compound & space group & functional & remark & result \\
\hline
C2/m NbTe$_2$(10$\bar{1}$)/Imma Zn$_2$SnO$_4$(100) [spinel (110)] interface & - & ML-r2SCAN+rVV10 with HSE06 band edges & this method failed a lab check & electron barrier 0.13 eV \\
amorphous GePTeSe (atomic ratio Ge:P:Te:Se = 15:6:9:70) & - & ML-r2SCAN+rVV10 & a learned potential made the glass & density 4.27 g/cm³ \\
Ir$_3$Mg/a-ZrO$_2$ interface & - & ML-r2SCAN & a learned potential made the glass & unrelaxed work of separation 2.82 J/m² \\
Ba3SrCa4V6O17 & P-1 & ML-HSE06, on the structure from r2SCAN+U & - & electronic permittivity 4.73 \\